Predictions of a model fitted to DFT for real and hypothetical materials

With ML-r²SCAN, we obtain for Sr2AlO3F in P4/nmm a hole mass of 1.27 mₑ.
With ML-HSE06, we obtain for the (001) face of lanthanum oxide in C2/m (from the bulk band edges) an ionization energy of 6.30 eV.
With ML-HSE06, we obtain for the (001) surface of La6RuBr10 in P-1 (from the bulk band edges) an ionization energy of 4.05 eV.
Calculations on CoSiN$_2$ in Pna2$_1$ with ML-r²SCAN yield a hole mass of 3.8 mₑ.
With ML-HSE06, we obtain for C$_{12}$H$_{15}$Cl$_2$NO$_4$ in P$\bar{1}$ a predicted E$_g$ of 4.01 eV.
Calculations on Cu vacancy (V$_{Cu}$) diffusion in CuTiGe$_2$ in P4/nmm (path: the easiest) with ML-r²SCAN on a learned potential's paths yield a migration energy of 0.88 eV.
With ML-r²SCAN, we obtain for P in the Ni matrix (T = 500 K) an intergranular segregation free energy of -1.06 eV.
With ML-r²SCAN, we obtain for amorphous Sr68Si32 oxynitride with 12% N (remark: a learned potential made the glass) a formation energy per atom of -2.88 eV per atom.
Calculations on Sb$_6$C$_2$AsS$_3$ in C2/m with ML-r²SCAN yield a modulus of rigidity of 16.7 GPa.
Calculations on Na(110) on a LiYF$_4$(101) (scheelite structure) substrate with ML-r²SCAN+rVV10 (remark: this method failed a lab check) yield an interfacial work of separation of 0.33 J/m².
With ML-r²SCAN with HSE06 band edges, we obtain for an ErPt$_2$/AlGaN$_2$(000$\bar{1}$) Schottky junction (remark: this method failed a lab check; 4f levels left out) an n-SBH of 1.46 eV.
Calculations on Bi$_2$Ti$_2$La$_5$ in Cmce with ML-r²SCAN+rVV10 yield a K$_0$ of 45.4 GPa.